Calculated results with some random noise added

Formula  Symmetry  System  Functional  Remark  Result
o-HfO2  Pca21  substitutional Al on the Hf site and Ti at a site normally held by Hf side by side  approximate HSE06  the host may rearrange around Al_Hf–Ti_Hf(+1); the host may rearrange around Al_Hf(+1); the host may rearrange around Ti_Hf(+2)  binding energy evaluated at the host's own trapped hole's level -0.26 eV
monoclinic ZrO2  P21/c  complex of substitutional carbon on the oxygen sublattice and magnesium substituting for zirconium  approximate HSE06  -  (0/-2) level measured from the valence band maximum 3.88 eV
wurtzite GaN  -  complex of substitutional phosphorus on the nitrogen sublattice and a F_i interstitial  approximate HSE06  F_i can rearrange into a lower defect  binding energy (positive if they attract) (between neutral defects) 0.6 eV
low quartz (SiO2)  -  vacant Si site paired with the Sn_Si substitutional defect at nearest-neighbour distance  approximate HSE06  Sn_Si–v_Si(-2) can rearrange into a lower defect; Sn_Si–v_Si(-2) may not be converged; Sn_Si–v_Si(-4) may not be converged; Sn_Si–v_Si can rearrange into a lower defect  ε(-2/-4) above the valence band maximum 5.72 eV